# Learned estimates of DFT results for known or invented materials

Formula	Symmetry	Theory	Remark	Result
Sc3Rh2Pd intermetallic	P4/mmm	ML-r²SCAN	-	elastic shear modulus 47 GPa
a-Fe45Ta15B40 (at.%)	-	ML-r²SCAN	a learned potential made the glass; the modulus is about 15% above a fully relaxed glass's	elastic modulus (E) 226 GPa